amorphous Hf0.39Zr0.36La0.25O1.25N0.417 by ML-r2SCAN+rVV10 (remark: a learned potential made the glass) → mass per unit volume 7.28 g/cm^3
Cd3SiO5 (P4/nmm), C on Si's site by ML-HSE06 (remark: further charges may be stable) → (0/+) charge transition level above the VBM 1.08 eV